Machine-learning estimates for possibly hypothetical materials (not first-principles results):

ML-r2SCAN with HSE06 band edges run on rhombohedral ordered Ga0.25Al1.75O3 (space group R-3, No. 148), Au-for-Ga substitution (remark: further charges may be stable) finished: (−/0) defect level above the top of the valence band = 4.64 eV
ML-r2SCAN+rVV10 with HSE06 band edges run on Na2Pb3HfS6 (space group C2/m), Hf on Na's site (remark: further charges may be stable) finished: (−/0) defect level above the top of the valence band = 1.97 eV
ML-hybrid DFT (HSE06) run on monoclinic Mg3TeSe2 (space group Cc, No. 9), F-for-Se substitution (remark: further charges may be stable) finished: (−/0) defect level above the top of the valence band = 2.66 eV
ML-hybrid DFT (HSE06) run on monoclinic PaTl2NaS4 (space group P2/m, No. 10), As-for-S substitution (remark: further charges may be stable) finished: (−/0) defect level above the top of the valence band = 0.31 eV
ML-r2SCAN with HSE06 band edges run on BiCuNiS3 (space group P212121), S vacancy (remark: further charges may be stable) finished: (−/0) defect level above the top of the valence band = 0.92 eV
ML-r2SCAN with HSE06 band edges run on triclinic YNa2RbSi6O15 (space group P-1, No. 2), Na vacancy (remark: further charges may be stable) finished: (−/0) defect level above the top of the valence band = 1.76 eV
ML-DD-RSH-CAM run on tetragonal GdSb2O4I (space group P4/mmm, No. 123), Gd self-interstitial (remark: further charges may be stable) finished: (−/0) defect level above the top of the valence band = 2.24 eV
ML-r2SCAN with HSE06 band edges run on monoclinic Ti4Ba2O9F2 (space group C2/m, No. 12), Co-for-Ti substitution (remark: further charges may be stable) finished: (−/0) defect level above the top of the valence band = 1.73 eV
ML-r2SCAN+rVV10 with HSE06 band edges run on monoclinic Mg3Te2Se (space group Cc, No. 9), Br-for-Se substitution (remark: further charges may be stable) finished: (−/0) defect level above the top of the valence band = 3.10 eV
ML-hybrid DFT (HSE06) run on ZnSnO3 (space group R-3), N on O's site (remark: further charges may be stable) finished: (−/0) defect level above the top of the valence band = 2.22 eV
ML-r2SCAN with HSE06 band edges run on trigonal SiS2 (silicon disulfide) (space group P-3m1, No. 164), F-for-S substitution (remark: further charges may be stable) finished: (−/0) defect level above the top of the valence band = 2.16 eV
ML-hybrid DFT (HSE06) run on Al7GaN8 (space group Cm), Ni on Ga's site (remark: further charges may be stable) finished: (−/0) defect level above the top of the valence band = 2.29 eV
ML-r2SCAN+rVV10 with HSE06 band edges run on rhombohedral SmBr2F (space group R3m, No. 160), Sm self-interstitial (remark: further charges may be stable; 4f levels left out) finished: (−/0) defect level above the top of the valence band = 4.60 eV
ML-hybrid DFT (HSE06) run on ZrO2 (space group P21/c), Sm on Zr's site (remark: further charges may be stable; 4f levels left out) finished: (−/0) defect level above the top of the valence band = 0.59 eV
ML-hybrid DFT (HSE06) run on tetragonal InAlAg2Se4 (space group I-4, No. 82), Se vacancy (remark: further charges may be stable) finished: (−/0) defect level above the top of the valence band = 1.57 eV
ML-r2SCAN+rVV10 with HSE06 band edges run on cubic ordered Mg0.75Hg0.25Te (space group P-43m, No. 215), Ni-for-Hg substitution (remark: further charges may be stable) finished: (−/0) defect level above the top of the valence band = 1.55 eV
ML-hybrid DFT (HSE06) run on monoclinic Sc2Ca3N4 (space group C2/c, No. 15), Sc-on-N antisite (remark: further charges may be stable) finished: (−/0) defect level above the top of the valence band = 2.15 eV
ML-r2SCAN with HSE06 band edges run on monoclinic W2HfDy4Ca2O16 (space group P21, No. 4), Nb-for-W substitution (remark: further charges may be stable; 4f levels left out) finished: (−/0) defect level above the top of the valence band = 1.07 eV
ML-r2SCAN with HSE06 band edges run on cubic Sn2Ag3Si3P6 (space group I-43m, No. 217), C-for-P substitution (remark: further charges may be stable) finished: (−/0) defect level above the top of the valence band = 0.03 eV
ML-r2SCAN with HSE06 band edges run on tetragonal KHF2 (potassium bifluoride) (space group I4/mcm, No. 140), H vacancy (remark: further charges may be stable) finished: (−/0) defect level above the top of the valence band = 3.66 eV
ML-hybrid DFT (HSE06) run on monoclinic Ga2Ag2TeSe3 (space group C2, No. 5), As-for-Te substitution (remark: further charges may be stable) finished: (−/0) defect level above the top of the valence band = 0.44 eV
ML-r2SCAN with HSE06 band edges run on La2MgSnO6 (space group R-3), O vacancy (remark: further charges may be stable) finished: (−/0) defect level above the top of the valence band = 5.02 eV
ML-DD-RSH-CAM run on rhombohedral Bi2PbTe4 (space group R-3m, No. 166), C-for-Bi substitution (remark: further charges may be stable) finished: (−/0) defect level above the top of the valence band = 0.05 eV
ML-DD-RSH-CAM run on hexagonal Sr2NO6H3 (space group P-62m, No. 189), F-for-O substitution (remark: further charges may be stable) finished: (−/0) defect level above the top of the valence band = 3.79 eV
ML-hybrid DFT (HSE06) run on tetragonal WNa2Cl8 (space group I4/mmm, No. 139), Na vacancy (remark: further charges may be stable) finished: (−/0) defect level above the top of the valence band = 0.76 eV
ML-hybrid DFT (HSE06) run on GeS2 (space group P21/c), N on S's site (remark: further charges may be stable) finished: (−/0) defect level above the top of the valence band = 1.36 eV
ML-r2SCAN+rVV10 with HSE06 band edges run on RuMoSe4 (space group Cmm2), Se vacancy (remark: further charges may be stable) finished: (−/0) defect level above the top of the valence band = 0.72 eV
ML-hybrid DFT (HSE06) run on orthorhombic Ga2Ca5P6 (space group Pbam, No. 55), C-for-P substitution (remark: further charges may be stable) finished: (−/0) defect level above the top of the valence band = 0.47 eV
ML-r2SCAN with HSE06 band edges run on orthorhombic CaSnO3 (calcium stannate) (space group Pnma, No. 62), Sb-for-Sn substitution (remark: further charges may be stable) finished: (−/0) defect level above the top of the valence band = 4.13 eV
ML-hybrid DFT (HSE06) run on Ag2GaAlS4 (space group I-4), Co on Ga's site (remark: further charges may be stable) finished: (−/0) defect level above the top of the valence band = 0.55 eV
ML-r2SCAN with HSE06 band edges run on tetragonal BeMgS2 (space group I-42d, No. 122), K-for-Be substitution (remark: further charges may be stable) finished: (−/0) defect level above the top of the valence band = 1.43 eV
ML-r2SCAN+rVV10 with HSE06 band edges run on CdGeN2 (space group I-42d), C on N's site (remark: further charges may be stable) finished: (−/0) defect level above the top of the valence band = 1.45 eV